Estimates, from a fitted model

Columns: ML-estimated highest phonon frequency [cm⁻¹]; ML-estimated Debye θ [kelvin]
K6SiO4(SeO4) 936 321
CeBa2FeO5 701 333
Sr2CuSi2O7 1041 460
BaCoS3 404 270
Dy3NiAlS7 469 308
Zn2Ga2S5 446 306
RbZrNO 757 345
PrAl3Bi4O12 797 360